A fitted model's guesses for possibly hypothetical materials.

ML-r²SCAN run on Ho2TeS2 in Immm, orthorhombic, (011)-oriented surface (remark: 4f levels left out) finished: ionization energy = 6.0 eV